{"compound": "Y9Al9Fe2Co", "space_group": "No. 3", "method": "ML-r2SCAN", "absorption of a small sphere in water (400 to 700 nm) [μm²/μm³]": 16}
{"compound": "Ni5Zn4Si", "space_group": "No. 123", "method": "ML-r2SCAN", "absorption of a small sphere in water (400 to 700 nm) [μm²/μm³]": 27}
{"compound": "Ba2Mg3Cr4", "space_group": "No. 64", "method": "ML-r2SCAN", "absorption of a small sphere in water (400 to 700 nm) [μm²/μm³]": 20}
{"compound": "Fe5Ag3", "space_group": "Cmmm", "method": "ML-r2SCAN", "absorption of a small sphere in water (400 to 700 nm) [μm²/μm³]": 20}
{"compound": "Dy4GeSb2S", "space_group": "No. 10", "method": "ML-r2SCAN", "absorption of a small sphere in water (400 to 700 nm) [μm²/μm³]": 14}
{"compound": "Cs4Pt2Ni5", "space_group": "No. 10", "method": "ML-r2SCAN", "absorption of a small sphere in water (400 to 700 nm) [μm²/μm³]": 18}
{"compound": "Sr4Tm3Ni2", "space_group": "No. 12", "method": "ML-r2SCAN", "absorption of a small sphere in water (400 to 700 nm) [μm²/μm³]": 33}
{"compound": "TiNi5", "space_group": "No. 12", "method": "ML-r2SCAN", "absorption of a small sphere in water (400 to 700 nm) [μm²/μm³]": 10}